Estimates from a network trained on simulations (not simulated directly).

According to ML-r²SCAN+rVV10, Ga2TaCl6(0 1 -1) (space group P-1) has a surface energy of 0.14 J/m2.
At the ML-r²SCAN level, TiBeAl10B6 (space group P3m1) shows a resistivity at 300 K of 17.1 μΩ cm.
At the ML-r²SCAN level, Al2Be2CaN4(01-11) (space group P-3m1) shows an ionization potential of 3.54 eV.
At the ML-HSE06 with spin–orbit coupling level, the In0.375Al0.625As/In0.625Ga0.375As heterojunction, strained to InAs (001) (remark: this method failed a lab check) shows a hole barrier from the first layer into the second of -0.22 eV.